C49-TiSi2 on top of Ga2AsP(110); ML-r²SCAN; areal energy density of the interface 1.0 J/m²
C49-TiSi2 on top of CdTe(001); ML-r²SCAN; areal energy density of the interface 0.8 J/m²
ScIr on GaSb(110); ML-r²SCAN; areal energy density of the interface 0.5 J/m²
RhSn2 on top of InGaAs2(001); ML-r²SCAN; areal energy density of the interface 0.8 J/m²
La5Si3 on top of 4H-SiC(0001); ML-r²SCAN; areal energy density of the interface 1.5 J/m²
ZrRu on top of InAlP2(001); ML-r²SCAN; areal energy density of the interface 0.3 J/m²
Sc2Sb on top of Si(001), with S segregation; ML-r²SCAN; areal energy density of the interface -0.2 J/m²
Pt3In on top of c-BN(110); ML-r²SCAN; areal energy density of the interface 3.7 J/m²
CaMg2 on top of AlP(001); ML-r²SCAN; areal energy density of the interface -0.3 J/m²
GdSi on O-terminated diamond(111); ML-r²SCAN; areal energy density of the interface -5.7 J/m²
YH2 on top of F-terminated diamond(001); ML-r²SCAN; areal energy density of the interface -3.2 J/m²
Ti5Si3 on top of GaAs(001); ML-r²SCAN; areal energy density of the interface 0.5 J/m²
Rh2Si on top of Ga2AsP(001); ML-r²SCAN; areal energy density of the interface 1.0 J/m²
PdSn on top of Ga2AsSb(001); ML-r²SCAN; areal energy density of the interface 0.7 J/m²
Sb on top of H-terminated diamond(110); ML-r²SCAN; areal energy density of the interface -0.5 J/m²
Ag3Sb on top of Ga2AsSb(001); ML-r²SCAN; areal energy density of the interface 0.5 J/m²